| crystal | symmetry | case | method | remark | result |
|---|---|---|---|---|---|
| Pb(111) in contact with Mo-terminated SrMoO3(001) | - | - | ML-r²SCAN+rVV10 | this method failed a lab check | work of separation 1.0 J/m² |
| Ge0.71Ta0.29O1.839N0.204 glass | - | - | ML-r2SCAN meta-GGA | a learned potential made the glass | E_form -2.2 eV per atom |
| In2GeTe4 | P1 | - | ML-HSE06 hybrid DFT | - | high-frequency relative permittivity 10 |
| In26Ge39Se35 glass | - | - | ML-r2SCAN meta-GGA | a learned potential made the glass | static dielectric constant ε0 26 |
| Sr3(PO4)2 | R-3m | Sr vacancy | ML-HSE06 hybrid DFT | further charges may be stable | acceptor ionization energy (0/-1) 0.7 eV |
| Rb2TiGe3O9 | P2 | - | ML-r2SCAN meta-GGA | - | predicted band gap 3.9 eV |
| Eu(SeO3)Cl | Pnma | - | ML-r2SCAN meta-GGA | - | high-frequency relative permittivity 3.6 |
| Sr4P6O19 | P-1 | substitutional In impurity at the O site, under the most favorable growth conditions for the defect | ML-r²SCAN with HSE06 band edges | further charges may be stable | formation energy with the Fermi level at midgap 3.3 eV |